Sn(100) on YVO4(100) by ML-r2SCAN+rVV10 -> equilibrium interfacial distance d0 2.4 Å
Cu(001) on N-ended Ti3AlN(001) by ML-r2SCAN+rVV10 -> equilibrium interfacial distance d0 1.9 Å
Cu(001) on Ti-ended Ti5Si3(10−11) by ML-r2SCAN+rVV10 -> equilibrium interfacial distance d0 1.4 Å
Zn(0001) on La-ended La2SiO5(010) by ML-r2SCAN+rVV10 -> equilibrium interfacial distance d0 2.4 Å
Cu(111) on NaTaO3(001) by ML-r2SCAN+rVV10 -> equilibrium interfacial distance d0 1.9 Å
Ni(111) on YAlO3(001) by ML-r2SCAN+rVV10 -> equilibrium interfacial distance d0 1.7 Å
Al(001) on Y2SiO5(−111) (X2 oxyorthosilicate structure) by ML-r2SCAN+rVV10 -> equilibrium interfacial distance d0 1.8 Å
Zn(0001) on CaTiO3(001) by ML-r2SCAN+rVV10 -> equilibrium interfacial distance d0 2.4 Å